1. Li10Mg8N9 (space group P31m): ML-r²SCAN B_0 99 GPa
2. HfAl2Ni3Pt5Rh (space group P63/mmc): ML-LDA B_0 251 GPa